Estimates from a network trained on simulations (not first-principles results):

At the ML-r2SCAN+rVV10 level, the (1-10) triclinic Nb2S9 surface in P-1 (from the bulk band edges) shows an ionization energy of 5.09 eV. According to ML-GW (G0W0@r2SCAN), orthorhombic Al6CuO23Sc9 in Imm2 has an estimated band gap of 3.10 eV. According to ML-r²SCAN, amorphous silicon aluminum oxynitride (Si0.67Al0.33O1.015N0.547) (remark: a learned potential made the glass) has an estimated gap with tail states of 3.67 eV. According to ML-r²SCAN, tetragonal Cl18K2Nb6Sr in P4/mcc has an estimated band gap of 0.92 eV.